Estimates, from a fitted model

Columns: ML-estimated bulk modulus K [GPa]; ML-estimated average volume per atom [Å³]
MgPb3Se9Ta2 41, 25.4
Bi(PrO2)3 100, 16.40
AsNbCr2O8 130, 11.24
ErSi12 90, 18.62
LuH2S2Cl 28, 18.69
Ag6Ge3Sb4S6O30 40, 14.03
SmAlSe3 56, 24.6
ScVNi2O6 (Cmc21, No. 36) 150, 10.84
Mn3Al9C 120, 13.76
Rh0.98Pt0.02 270, 13.81
ZrSiTe2O10 73, 13.69
La2ZnRuO6 160, 12.49
Mg0.99Mn0.01O2H2 41, 8.19
ErCoBi6O12 74, 15.26
Bi3O8 100, 13.26
ErTl7Co2 58, 22.9